# Machine-learning estimates

* NdScInP7O22 in #11: ML-r2SCAN binding energy of the hole polaron 493 meV